{"formula": "C2/c NdNbO4(22-1) on Pnma LaScO3(111)", "xc": "ML-r2SCAN+rVV10 with HSE06 band edges", "remark": "4f levels left out", "valence band offset (NdNbO4 relative to LaScO3) [eV]": -0.45}
{"formula": "RbF(100)/monoclinic BiVO4(010) junction", "xc": "ML-r2SCAN+rVV10 with HSE06 band edges", "valence band offset (RbF relative to BiVO4) [eV]": -1.56}
{"formula": "P63/mmc InSe(0001) on Ima2 Ba2In2O5(100)", "xc": "ML-r2SCAN+rVV10 with HSE06 band edges", "valence band offset (InSe relative to Ba2In2O5) [eV]": -0.24}
{"formula": "KF(100)/KHoS2(10-14) junction", "xc": "ML-r2SCAN+rVV10 with HSE06 band edges", "remark": "4f levels left out", "valence band offset (KF relative to KHoS2) [eV]": -4.60}